Estimated by a model fitted to DFT

4H-SiC, B on C's site next to interstitial Co by ML-HSE06 (remark: shallow levels aren't counted) -> transition level for +1/0 relative to the VBM 1.39 eV